Surrogate-model predictions

{"formula": "Na2Te(110) (Fm-3m)/FeAs2(010) (Pnnm) stack", "xc": "ML-predicted r2SCAN+rVV10", "separation work [J/m^2]": 0.48}
{"formula": "I4/mmm WSi2(001) on Cccm SrGa2Te4(010)", "xc": "ML-predicted r2SCAN+rVV10", "remark": "this method failed a lab check: work of separation", "separation work [J/m^2]": 0.67}
{"formula": "Cu2CdSiTe4(001) (I-42m)/BaZnO2(01-12) (P3_121) stack", "xc": "ML-predicted r2SCAN+rVV10", "separation work [J/m^2]": 0.9}
{"formula": "I4/mmm TiGa3(101) on I4/m Zr5Te4(110)", "xc": "ML-predicted r2SCAN+rVV10", "separation work [J/m^2]": 1.3}
{"formula": "TaN(100) (Fm-3m)/PtSn(10-10) (P6_3/mmc) stack", "xc": "ML-predicted r2SCAN+rVV10", "separation work [J/m^2]": 1.4}
{"formula": "Sb2S3(101) (Pnma)/Au2O3(110) (Fdd2) stack", "xc": "ML-predicted r2SCAN+rVV10", "separation work [J/m^2]": 1.92}
{"formula": "R-3m KErTe2(0001) on Fm-3m CaF2(111)", "xc": "ML-predicted r2SCAN+rVV10", "separation work [J/m^2]": 0.21}
{"formula": "HfSi(001) (Pnma)/Y2Si2O7(110) (C2/m) stack", "xc": "ML-predicted r2SCAN+rVV10", "remark": "this method failed a lab check: work of separation", "separation work [J/m^2]": 1.27}
{"formula": "R-3m NaScO2(10-14) on F-43m ScPtSb(100)", "xc": "ML-predicted r2SCAN+rVV10", "separation work [J/m^2]": 0.67}
{"formula": "Bi(0001)/rock salt-type TaN(001)", "xc": "ML-predicted r2SCAN+rVV10", "remark": "this method has passed no lab check, and failed one on pairs that react", "ideal work of separation (W_sep) [J/m^2]": 1.01}
{"formula": "Ta4AlC3(0001) (P6_3/mmc)/ZrB12(111) (Fm-3m) stack", "xc": "ML-predicted r2SCAN+rVV10", "separation work [J/m^2]": 7.77}
{"formula": "Nb4O5(201) (P4_2/nmc)/Er2O2Se(0001) (P-3m1) stack", "xc": "ML-predicted r2SCAN+rVV10", "remark": "this method failed a lab check: work of separation", "separation work [J/m^2]": 2.02}
{"formula": "Fd-3m YPt2(111) on Fm-3m NdTe(100)", "xc": "ML-predicted r2SCAN+rVV10", "separation work [J/m^2]": 2.06}
{"formula": "TiRe(110) (Pm-3m)/Ca2Pt3O8(0001) (R-3m) stack", "xc": "ML-predicted r2SCAN+rVV10", "remark": "this method failed a lab check: work of separation", "separation work [J/m^2]": 3.92}
{"formula": "Nb6C5(11-1) (C2/m)/Dy(10-10) (P6_3/mmc) stack", "xc": "ML-predicted r2SCAN+rVV10", "separation work [J/m^2]": 3.37}
{"formula": "Co2MnSi(111) (Fm-3m)/Pd(111) (Fm-3m) stack", "xc": "ML-predicted r2SCAN+rVV10", "separation work [J/m^2]": 4.22}